Approximate values from a learned model for known or invented materials (not simulated directly):

Calculations on the (011) surface of orthorhombic Y$_{4}$As$_{3}$Te (Pmmm, orthorhombic) with ML-r2SCAN yield a scalar surface stress ½ Tr f (positive if tensile) of 1.05 N/m.
Calculations on the (010) surface of orthorhombic Sn$_{2}$TaAuO$_{8}$ (Cmmm, orthorhombic) with ML-r2SCAN yield a scalar surface stress ½ Tr f (positive if tensile) of 1.43 N/m.
With ML-r²SCAN+U, we obtain for the (10-11) surface of rhombohedral GaCr(LaO$_{3}$)$_{2}$ (R-3, rhombohedral) a scalar surface stress ½ Tr f (positive if tensile) of -0.50 N/m.
With ML-r²SCAN+rVV10, we obtain for the (001) surface of ZrF4 (I4/mmm) a scalar surface stress ½ Tr f (positive if tensile) of 0.66 N/m.
Calculations on the (301) surface of tetragonal Pt$_{8}$Ge (I4/mmm, tetragonal) with ML-r2SCAN yield a scalar surface stress ½ Tr f (positive if tensile) of 4.48 N/m.
Calculations on the (010) surface of orthorhombic Ru$_{3}$Zn$_{4}$Si$_{4}$ (Immm, orthorhombic) with ML-r2SCAN yield a scalar surface stress ½ Tr f (positive if tensile) of 1.80 N/m.
Calculations on the (110) surface of orthorhombic Sn$_{4}$As$_{3}$Te (Cmmm, orthorhombic) with ML-r2SCAN yield a scalar surface stress ½ Tr f (positive if tensile) of 0.34 N/m.
Calculations on the (001) surface of orthorhombic MoMn$_{2}$B$_{4}$ (Immm, orthorhombic) with ML-r2SCAN yield a scalar surface stress ½ Tr f (positive if tensile) of 0.92 N/m.
With ML-r²SCAN+U, we obtain for the (01-12) surface of Zn2FeB3O8 (R-3m) a scalar surface stress ½ Tr f (positive if tensile) of 0.62 N/m.
With ML-r2SCAN, we obtain for the (112) surface of tetragonal Lu$_{4}$GeSe$_{3}$ (I4/mmm, tetragonal) a scalar surface stress ½ Tr f (positive if tensile) of 1.54 N/m.
Calculations on the (031) surface of triclinic Y$_{4}$Zr$_{3}$O$_{12}$ (P-1, triclinic) with ML-r2SCAN yield a scalar surface stress ½ Tr f (positive if tensile) of 2.24 N/m.
Calculations on the (1 0 0) facet of TbCu4Ir (F-43m, cubic) with ML-r2SCAN yield a scalar surface stress ½ Tr f (positive if tensile) of 1.26 N/m.
Calculations on the (010) surface of orthorhombic MgIr$_{2}$ (Cmmm, orthorhombic) with ML-r2SCAN yield a scalar surface stress ½ Tr f (positive if tensile) of 2.26 N/m.
With ML-r²SCAN+U, we obtain for the (10-11) surface of rhombohedral La$_{3}$MoO$_{6}$ (R-3, rhombohedral) a scalar surface stress ½ Tr f (positive if tensile) of -0.04 N/m.
Calculations on the (10-11) surface of hexagonal CsHf$_{2}$Te$_{3}$ (P-6m2, hexagonal) with ML-r2SCAN yield a scalar surface stress ½ Tr f (positive if tensile) of 0.30 N/m.
With ML-r2SCAN, we obtain for the (001) surface of tetragonal praseodymium oxybromide (PrOBr) (P4/nmm, tetragonal) a scalar surface stress ½ Tr f (positive if tensile) of 0.72 N/m.
With ML-r2SCAN, we obtain for the (010) surface of monoclinic Li$_{2}$PdSiTeS$_{3}$ (Cm, monoclinic) a scalar surface stress ½ Tr f (positive if tensile) of 0.10 N/m.
With ML-r2SCAN, we obtain for the (10-10) surface of trigonal Sc$_{2}$Ir$_{3}$Te (P-3m1, trigonal) a scalar surface stress ½ Tr f (positive if tensile) of 2.20 N/m.
With ML-r²SCAN+rVV10, we obtain for the (116) surface of tetragonal Sr$_{2}$Sb (I4/mmm, tetragonal) a scalar surface stress ½ Tr f (positive if tensile) of 0.53 N/m.
With ML-r²SCAN+rVV10, we obtain for the (100) surface of C8H24Cl4Co2Pb (Cmc21) a scalar surface stress ½ Tr f (positive if tensile) of 0.05 N/m.
Calculations on the (001) surface of monoclinic BaHfV$_{2}$O$_{8}$ (C2/m, monoclinic) with ML-r2SCAN yield a scalar surface stress ½ Tr f (positive if tensile) of -0.16 N/m.
Calculations on the (001) surface of tetragonal Hf$_{4}$VRh$_{3}$ (I4/mmm, tetragonal) with ML-r2SCAN yield a scalar surface stress ½ Tr f (positive if tensile) of 1.84 N/m.
Calculations on the (0001) surface of hexagonal UIr$_{3}$B$_{2}$ (P6/mmm, hexagonal) with ML-r2SCAN yield a scalar surface stress ½ Tr f (positive if tensile) of 0.46 N/m.
With ML-r2SCAN, we obtain for the (100) surface of cubic Fe$_{2}$MoMg (Fm-3m, cubic) a scalar surface stress ½ Tr f (positive if tensile) of 2.04 N/m.